KBa3GeSe3 in I-43m, cubic by ML-DFT-r2SCAN (remark: without LO-TO splitting) -> highest phonon wavenumber at q = 0 (without LO–TO splitting) 178 1/cm
ScAlSn3 in Cmcm by ML-r2SCAN, quasi-harmonic to first order -> r²SCAN orientation-averaged coefficient of linear thermal expansion at room temperature 16.3 ppm/°C
Hf0.58La0.17Ti0.16Ge0.09O1.92 glass by ML-r2SCAN+rVV10 (remark: a learned potential made the glass) -> Young's modulus 121 GPa
Cr6SrMgN2 in Imm2, orthorhombic by ML-DFT-r2SCAN -> shear modulus μ 62 GPa